Surrogate-model predictions

- monoclinic HfO2 (P21/c), complex of rhenium at a hafnium site and selenium at an oxygen site: ML-predicted HSE06 (remark: shallow levels aren't counted) thermodynamic -1/-2 level above the valence band 4.92 eV
- zinc-blende InP, interstitial Cl next to interstitial In: surrogate HSE06 binding energy evaluated at mid-gap 0.78 eV
- litharge-type SnO, 0 state of Te on the O site paired with a O vacancy: ML-r2SCAN migration barrier 2.28 eV
- fcc Au, P_Au with a neighbouring V_Au: ML-estimated r2SCAN migration enthalpy 0.25 eV
- 4H-SiC, +1 state of vacancy-mediated I_Si (V_Si partner): ML-predicted r2SCAN migration barrier 5.91 eV
- cuprite (Cu2O), C_Cu-S_O complex: ML-HSE06 (remark: shallow levels aren't counted) 0/-1 ionization level above the VBM 1.63 eV
- zinc-blende GaSb, nearest-neighbor pair of a vacancy on the Sb site and Zr on the Ga site: ML-estimated HSE06 (remark: shallow levels aren't counted) E(+2/0) − E_VBM 0.11 eV
- tetragonal ZrO2, interstitial Sn atoms carrying total charge +4: ML-estimated r2SCAN energy barrier for diffusion (excluding formation) 2.62 eV